Estimates, from a fitted model

Table. ML-estimated formation enthalpy per atom [eV per atom].
SiAu = -0.05
Cs2BeF4 = -3.3
NaSc3HF11 = -3.8
TmH3 = -0.63
PPt = -0.57
Y0.8Al0.2H1.9 = -0.63
Yb3Te5 = -1.4
TbYO3 = -3.9
Al1.9HfZn1.1 = -0.44
K3AlC2F8 = -2.7
SrTa5P6 = -1.0
LiH3 = -0.18
As2N = 0.15
BiS0.46Se0.54I = -0.38
Ce5S3 = -1.7
Nb0.44Fe0.56P2 = -0.59
EuS11 = -0.43
Sm2Se3O12 = -1.8
Mg3Se4 = -1.2
Re3Te7Br7 = -0.31
Al2TiGe = -0.44
EuBaS3 = -2.1
YOI = -3.0
Fe3Sn2Se4Br3O15 = -1.2